Estimated by a model fitted to DFT

At the estimated r²SCAN+rVV10 level, a Pm-3m ErMg(110)/Fm-3m Pb(111) stack shows an ideal work of separation (W_sep) of 1.73 J/m².

At the estimated r²SCAN+rVV10 level, a Pna21 ZnGeN2(100)/C2/m HgCdO2(100) stack shows an ideal work of separation (W_sep) of 1.38 J/m².

At the estimated r²SCAN+rVV10 level, C2/m Ga2O3(100) on Cmc21 BaMgF4(010) shows an ideal work of separation (W_sep) of 0.7 J/m².

At the estimated r²SCAN+rVV10 level, a P21/m MoTe2(001)/Fm-3m KH(110) stack (remark: this method failed a lab check: work of separation) shows an ideal work of separation (W_sep) of 0.31 J/m².